Properties predicted by machine learning for possibly hypothetical materials.

With ML-r²SCAN, we obtain for In5 Pt10 Sb3 Sn2 Ti10 [C2/m, no. 12] an effective mass of electrons of 1.5 m0.

Calculations on Hf₇At₇H₁₄C₂₀N₉ [I2₁2₁2₁, no. 24] with ML-r²SCAN+rVV10 yield an effective mass of electrons of 2.7 m0.

Calculations on B2 Ca2 Ge1 O12 Ra1 Ti2 [P1, no. 1] with ML-HSE06 with spin-orbit coupling where it matters, over all directions yield an effective mass of electrons of 1.4 m0.

Calculations on Ba2 Mo2 O11 Pb1 S1 [P-1, no. 2] with ML-r²SCAN yield an effective mass of electrons of 7 m0.

Calculations on Er2 H30 N2 O16 S30 [P-1, no. 2] with ML-r²SCAN+rVV10 yield an effective mass of electrons of 11 m0.

With ML-r²SCAN, without spin-orbit coupling, over all directions, we obtain for MoPN [Cmc21] an effective mass of electrons of 0.6 m0.

With ML-r²SCAN+rVV10, we obtain for Sr2 Te4 Th1 [Pbam, no. 55] an effective mass of electrons of 0.7 m0.

Calculations on Al1 Co3 O12 Ru2 Zr1 [P-1, no. 2] with ML-r²SCAN yield an effective mass of electrons of 4 m0.

Calculations on Ca1 O5 Sc2 Sr1 [P2₁/m, no. 11] with ML-r²SCAN yield an effective mass of electrons of 0.9 m0.

With ML-r²SCAN+rVV10, we obtain for Ba1 Mn1 Te2 [Pnma, no. 62] an effective mass of electrons of 0.6 m0.

Calculations on K1 O8 Re2 Tl1 [P-1, no. 2] with ML-r²SCAN yield an effective mass of electrons of 5 m0.

With ML-r²SCAN+rVV10, we obtain for Bi3 Mg1 Na3 Sr2 [Amm2, no. 38] an effective mass of electrons of 0.11 m0.

Calculations on Li2CO3 [P31c] with ML-r²SCAN yield an effective mass of electrons of 1.2 m0.

With ML-r²SCAN+rVV10, we obtain for Cl5 Nb1 Rb2 S1 [P-1, no. 2] an effective mass of electrons of 4 m0.

Calculations on Al1 B1 Li1 Mg1 Na1 Te5 [C222₁, no. 20] with ML-r²SCAN yield an effective mass of electrons of 0.6 m0.

With ML-r²SCAN, we obtain for Ga2 O5 Zr1 [P2/c, no. 13] an effective mass of electrons of 0.4 m0.

Calculations on Bi1 H1 S4 Zr1 [Imma, no. 74] with ML-r²SCAN yield an effective mass of electrons of 0.6 m0.

Calculations on Al2TiCl8 [C2/c] with ML-r²SCAN+U+rVV10 yield an effective mass of electrons of 32 m0.

Calculations on Ni1 O9 Os2 Sr3 [P-3m1, no. 164] with ML-r²SCAN+U yield an effective mass of electrons of 4 m0.

With ML-r²SCAN, we obtain for SrBi2PtF8 [P321] an effective mass of electrons of 2.5 m0.

With ML-r²SCAN+U, we obtain for F12 Li3 Na1 Ni2 Zn2 [P2₁/c, no. 14] an effective mass of electrons of 6 m0.

With ML-r²SCAN+U, we obtain for Gd1 La1 O7 S2 [P-31m, no. 162] an effective mass of electrons of 15 m0.

Calculations on Rb1 Se2 Sm1 [R-3m, no. 166] with ML-r²SCAN, without spin-orbit coupling, over all directions yield an effective mass of electrons of 0.5 m0.

With ML-r²SCAN+rVV10, we obtain for I1 O4 Sr1 Tc1 [C2/m, no. 12] an effective mass of electrons of 5 m0.

Calculations on Ag1 Cr1 F11 Ga2 Mo1 [Fm-3m, no. 225] with ML-r²SCAN+U yield an effective mass of electrons of 1.4 m0.

With ML-r²SCAN+rVV10, we obtain for F6 Hg3 Sn1 Te2 [P-3m1, no. 164] an effective mass of electrons of 0.5 m0.

With ML-r²SCAN, we obtain for TlCaAlF6 [Imma] an effective mass of electrons of 1.3 m0.

Calculations on As2 Co1 N2 Se4 Th4 Zn1 [I-4, no. 82] with ML-r²SCAN yield an effective mass of electrons of 1.7 m0.

With ML-r²SCAN, we obtain for K3Tl3SnO8 [P3121] an effective mass of electrons of 0.3 m0.

Calculations on C8H24FeN2P10Ge4 [I-4] with ML-r²SCAN+rVV10 yield an effective mass of electrons of 2.6 m0.

With ML-HSE06 with spin-orbit coupling where it matters, over all directions, we obtain for Ac1 Ba2 O6 Sb1 [R-3, no. 148] an effective mass of electrons of 0.4 m0.

Calculations on Na1 Rb1 Te3 Zr1 [C2/c, no. 15] with ML-r²SCAN+rVV10 yield an effective mass of electrons of 1.0 m0.